# Predictions of a model fitted to DFT for real and hypothetical materials (not first-principles results)

Within ML-r²SCAN, Sc3Zn3InPt2 (P4mm) is found to have an imaginary dielectric function ε2 (interband only) at 1.25 eV of 30. Within ML-r²SCAN, Ba2Dy3Ga2Cu2Sn4 (P-6) is found to have an imaginary dielectric function ε2 (interband only) at 1.25 eV of 20. Within ML-r²SCAN, Hf3Ni (Cmcm) is found to have an imaginary dielectric function ε2 (interband only) at 1.25 eV of 34. Within ML-r²SCAN, MgIr2Ag5 (Pbam) is found to have an imaginary dielectric function ε2 (interband only) at 1.25 eV of 31. Within ML-r²SCAN, Li2AuHg (F-43m) is found to have an imaginary dielectric function ε2 (interband only) at 1.25 eV of 19. Within ML-r²SCAN, Ta5Ge (Cmmm) is found to have an imaginary dielectric function ε2 (interband only) at 1.25 eV of 38. Within ML-r²SCAN, Al3V8Fe5C4S10 (P1) is found to have an imaginary dielectric function ε2 (interband only) at 1.25 eV of 16. Sr3MgZn4Sn9Ru4 (P-6m2) was studied in ML-r²SCAN, where its imaginary dielectric function ε2 (interband only) at 1.25 eV equals 22.